All values below are estimates from a machine-learned model of what the named method would give, not calculations or measurements. Some random noise has been added.

Within estimated r²SCAN, the impurity-modified work of separation for Au(001)/Hf-terminated SrHfO₃(101) (orthorhombic perovskite structure) with an amount of H equivalent to 0.62 ML between film and substrate (remark: not checked against measurements) comes to 0.5 J/m2.
The estimated r2SCAN+rVV10 value of the separation energy per unit area (after relaxation, impurity kept on the side that minimizes the energy) for a film of Na(110) on SrF₂(111) (fluorite structure) with S at 2.8 atoms per nm² at the interface (remark: this method failed a lab check: a work of adhesion's change between two substrates) is about 0.2 J/m2.
Entry for Fe on Y's site next to Si on O's site in cubic Y2O3 (Ia-3): estimated HSE06 binding energy (positive if they attract) (between neutral defects) = 3.52 eV.
Note that the estimated HSE06 binding energy of the complex for neutral defects (positive = bound) for In-site C complexed with In-site Cr in bixbyite indium sesquioxide is about 0.0 eV.
Based on estimated HSE06, the incremental binding energy (separate cluster and interstitial minus the combined complex, all neutral) for a vacancy decorated with three Be on adjacent substitutional sites in diamond cubic silicon with one Co atom in an interstitial position attached is estimated at 1.8 eV.
Within estimated r²SCAN, the film-substrate work of separation (including relaxation, with the impurity remaining on the surface where it is more stable) for the Ni(001)-on-N-terminated TaN(11-21) (ε-TaN structure) interface carrying 12.4 B atoms per square nanometre (remark: not checked against measurements) comes to about 2.7 J/m2.
Note that the estimated r²SCAN dopant segregation energy for a single Zn atom replacing Si at the interface of ScP on Si(100) (remark: an idealized interface) is -2.1 eV.
Estimated HSE06 puts the binding energy of the complex (neutral defects, positive if bound) for a Zn substitutional on Si adjacent to Ta in an interstitial position in 3C-silicon carbide (F-43m) at 4.2 eV.
This section concerns a defect pair of a Si vacancy and a Mo substitutional on Hf (V_Si–Mo_Hf) in hafnon (hafnium orthosilicate), whose binding energy (positive if they attract) (between neutral defects) in estimated HSE06 is about 3.3 eV.
In the case of Ce(001) bonded to TaSi₂(10-11) (C40 structure) with 5.4e14 atoms/cm² of Zr in between (remark: this method has passed no lab check, and failed one on pairs that react), the relaxed separation energy per unit area from estimated r2SCAN+rVV10 is 2.2 J/m2.
The predicted energy of segregation (dopant at the optimal interface site minus dopant in the semiconductor) for the ScPt (relaxed from COD 1523662)/Si(111) heterointerface hosting one C atom in an interstitial position (remark: an idealized interface), using estimated r²SCAN, is -1.8 eV.
